Estimated by a model fitted to DFT

Task: estimate the ML-r²SCAN+rVV10 result for hexagonal WSe<sub>2</sub>(0001) on palmierite-type Ba<sub>3</sub>P<sub>2</sub>O<sub>8</sub>(0001).
Answer: interface separation energy 0.32 J m-2

Task: estimate the ML-r²SCAN+rVV10 result for cubic MgS(100) on orthorhombic SrSnO<sub>3</sub>(010).
Answer: interface separation energy 0.92 J m-2

Q: What does ML-r²SCAN+rVV10 give for Pnma TiB(001) on I-42m Cu2CdGeTe4(110) (remark: this method failed a lab check: work of separation)?
A: The interface separation energy is 2.74 J m-2.

Q: What does ML-r²SCAN+rVV10 give for F-43m GaSb(100) on Pnma YCuS2(100)?
A: The interface separation energy is 0.54 J m-2.

Q: What does ML-r²SCAN+rVV10 give for orthorhombic BaAg<sub>2</sub>(121) on tetragonal HfH<sub>2</sub>(101)?
A: The interface separation energy is 1.22 J m-2.

Task: estimate the ML-r²SCAN+rVV10 result for I41/amd ZrSiO4(110) on P42/mnm NiF2(100).
Answer: interface separation energy 2.14 J m-2

Task: estimate the ML-r²SCAN+rVV10 result for P63/mmc WB2(10-12) on Cmcm VB(010).
Answer: interface separation energy 5.33 J m-2

Q: What does ML-r²SCAN+rVV10 give for Pt-terminated PtCoO<sub>2</sub>(0001) covered by Zn(0001) (remark: this method has passed no lab check, and failed one on pairs that react)?
A: The work of interfacial separation per unit area is 3.96 J m-2.